Predictions of a model fitted to DFT for materials that may not exist (not calculations)

Q: What does ML-r2SCAN give for the (103) surface of Ir2PdB2 (I4/mmm)?
A: The adsorption energy of H by r2SCAN is -0.56 eV.

Task: estimate the ML-r2SCAN with hybrid band edges result for an a-Si₀.₆Hf₀.₄O₁.₄₅N₀.₃₆/WSe₂ monolayer gate stack (remark: a learned potential made the glass; this method failed a lab check).
Answer: electron barrier 1.57 eV

Q: What does ML-HSE06 give for the (111) surface of ZrV₁₁Si₆O₃₀ (Cm) (from the bulk band edges)?
A: The ionization potential is 5.15 eV.

Q: What does ML-r2SCAN give for the (101̄0) surface of RaErO₃ (P6̄2m)?
A: The adsorption energy of Cl by r2SCAN is -1.05 eV.

Q: What does ML-r2SCAN give for the (103) surface of Li₄O(OH)₂ (I4/mmm)?
A: The ionization potential is 4.31 eV.

Task: estimate the ML-r2SCAN result for LaAlBr₆ (C2/c).
Answer: estimated band gap 3.78 eV

Q: What does ML-r2SCAN+rVV10 give for the (010) surface of Cs₂NaYI₆ (Pc)?
A: The surface energy is 0.21 J/m².

Q: What does ML-r2SCAN give for the (105) surface of Zr₂O₃ (Immm)?
A: The surface energy is 1.28 J/m².

Task: estimate the ML-r2SCAN result for V2Au9Al (P4/mmm).
Answer: formation energy -0.12 eV per atom

Task: estimate the ML-r2SCAN+rVV10 result for Ta(110) on CdF2(110) (fluorite structure) (remark: this method failed a lab check).
Answer: work of separation 2.37 J/m²

Task: estimate the ML model of the study of a defect (r2SCAN, against HSE06's band edges) result for the nickel interstitial in Al₅P₃S₃ (Pmm2) (remark: further charges may be stable).
Answer: defect's formation energy in mid-gap, under the growth that favours it 1.29 eV

Q: What does ML-r2SCAN give for NbV2Pd8 (C2/m)?
A: The formation energy is -0.30 eV per atom.

Task: estimate the ML model of the study of a defect (r2SCAN, against HSE06's band edges) result for the hydrogen interstitial in CaMg₄Ti₅HgO₁₆ (P2₁) (remark: further charges may be stable).
Answer: defect's formation energy in mid-gap, under the growth that favours it 0.36 eV

Task: estimate the ML-r2SCAN result for the Ge (110)–ErH₂ interface.
Answer: interface energy 0.47 J/m²

Q: What does ML-r2SCAN give for Ti₂V₂Rh (I4/mmm)?
A: The bulk modulus is 160 GPa.

Q: What does an ML model of a dielectric-dependent hybrid+SOC give for a Ca₀.₅Pb₀.₅Zr₀.₅Hf₀.₅O₃/Na₀.₅K₀.₅TaO₃ heterostructure, strained to Sr₀.₅Pb₀.₅ZrO₃ (001) (remark: this method failed a lab check)?
A: The hole barrier from the first layer into the second is 0.77 eV.